Surrogate-model predictions

Substitutional Ga on the C site as a nearest neighbour of an extra C atom between lattice sites in 4H-SiC was studied in estimated HSE06, where its binding energy in the neutral charge state equals 1.91 eV.

Mn at an interstitial site in the first coordination shell of Mg at a site normally held by Ga in β-Ga2O3 was studied in ML-estimated HSE06, where its pair binding energy for a Fermi level at mid-gap equals 1.12 eV.

A Mn interstitial beside N in place of one O atom in fluorite CeO2 was studied in ML-predicted HSE06, where its binding energy (attraction positive) for N_O(0) + Mn_i(+3) → N_O–Mn_i(+3) equals 1.35 eV.

Within ML-estimated HSE06, one Al atom in place of a host Si atom directly beside substitutional Zn on the Si site in α-quartz SiO2 is found to have a binding energy for all-neutral constituents of 1.19 eV.

Within surrogate r2SCAN, Ru on interstitial sites, q = +2 in monoclinic HfO2 is found to have a migration energy of 3.62 eV.

Within surrogate HSE06, Be on Hf's site next to Be on Hf's site in HfZrO4 (Pc) (an ordered alloy) is found to have a binding energy (positive if they attract) (Be_Hf(0) + Be_Hf(0) → Be_Hf–Be_Hf(0)) of 2.16 eV.

Within ML-predicted HSE06, the Mg_Al-W_Al pair in wurtzite AlN is found to have a binding energy (positive if they attract) (Fermi level at mid-gap) of 0.75 eV.

Within estimated HSE06, a bromine atom occupying a nitrogen site beside substitutional aluminum on the silicon sublattice in β-Si3N4 (remark: shallow levels aren't counted) is found to have a transition level below conduction band (-1/-3) of 0.01 eV.

P at a Ga site next to a Be atom at an interstitial site in wurtzite GaN was studied in ML-estimated HSE06 (remark: shallow levels aren't counted), where its (+2/0) level measured from the valence band maximum equals 2.97 eV.

The I_N-Zr_Si pair in sinoite (Si2N2O) was studied in ML-predicted HSE06 (remark: shallow levels aren't counted), where its +2/0 ionization level above the VBM equals 3.36 eV.

Calcium in place of one indium atom paired with germanium in place of one indium atom in bixbyite In2O3 (Ia-3) was studied in ML-HSE06 (remark: shallow levels aren't counted), where its transition level above valence band (+1/0) equals 0.47 eV.

The +1 state of mobile interstitial Pt in ZrO2 (monoclinic) was studied in ML-estimated r2SCAN, where its energy barrier for diffusion (excluding formation) equals 2.83 eV.

The Fe interstitial in charge state +4 in rutile SnO2 was studied in ML-estimated HSE06, where its diffusion barrier equals 1.18 eV.

Within estimated HSE06, Fe occupying one Al site and La occupying one Al site side by side in alpha-Al2O3 (R-3c) (remark: shallow levels aren't counted) is found to have a position of the +3/+2 level above the VBM of 0.05 eV.

Within ML-HSE06, a complex of a C_i interstitial and interstitial H in zinc-blende ZnSe (F-43m) (remark: shallow levels aren't counted) is found to have a ε(+1/0) above the valence band maximum of 1.21 eV.

Re on the Ca sublattice in the first coordination shell of substitutional Si on the Ca site in fluorite CaF2 was studied in surrogate HSE06 (remark: shallow levels aren't counted), where its ε(-1/-2) − E_V equals 8.53 eV.